Source of all values: a machine-learned model estimating the named method's output, not calculations or measurements. Some random noise has been added.

Modelling a vacancy decorated with three C and one Te on adjacent substitutional sites in Ge with surrogate HSE06, one finds that the total neutral-cluster binding energy is about 3.5 eV.
Note that the surrogate r2SCAN energy of segregation (dopant at the optimal interface site minus dopant in the semiconductor) for one Te atom in place of a host Si atom at an interface site in the TiB2/Si(111) stack (remark: an idealized interface) is -2.1 eV.
Checked the surrogate r2SCAN best-site segregation energy for Ge on a host lattice site at the boundary between Si(110) and a film of Ru (hcp) (remark: an idealized interface) and got 0.01 eV.
According to surrogate r2SCAN, the interface segregation energy (lowest-energy interface site minus semiconductor bulk site) for one Zn atom in an interstitial position at an interface site in the NbPtSi/Si(001) stack (remark: an idealized interface) equals -2.1 eV.
According to surrogate r2SCAN+rVV10, the relaxed adhesion energy (work per area to split the interface, minimized over which surface keeps the impurity) for Pt(111) on lithium niobate-type LiNbO3(11-20) with C at 3.7 atoms per nm² where the two meet (remark: this method failed a lab check: a work of adhesion's change between two substrates) equals 0.85 J/m².
At the surrogate r2SCAN level, the best-site segregation energy (interface minus semiconductor interior) for Sn on Si(110) with Zn on the Si sublattice at the interface (remark: an idealized interface) is about -1.0 eV.
Estimated defect-pair binding energy (all species neutral, positive for attraction) for the nearest-neighbour configuration of substitutional Fe on the Si site and a substitutional vanadium atom in Si (surrogate HSE06): 2.5 eV.
Next is orthorhombic perovskite-type YAlO3(001) covered first with H at a dose of 9.0e14 cm^-2 and then with Cr(110) (remark: this method failed a lab check: a work of adhesion's change between two substrates), where surrogate r2SCAN+rVV10 puts the work of separation (relaxed, with the impurity staying on whichever surface gives the lower energy) at about 1.63 J/m².
The entry for a single B atom replacing Ge placed at the PtGe2-on-Ge(111) interface (remark: an idealized interface) records the surrogate r2SCAN best-site segregation energy (interface minus semiconductor interior) as about -0.16 eV.
The segregation energy (minimum dopant energy over interface sites minus its energy within the semiconductor) for the TiIr/Ge(001) heterointerface hosting a single Mn interstitial (remark: an idealized interface), according to surrogate r2SCAN, is about -2.05 eV.
